Output of a DFT surrogate for possibly hypothetical materials (not first-principles results)

When rhodium diantimonide (#58) is calculated with ML-r2SCAN, the magnetization M is 0.000 Bohr magnetons per atom.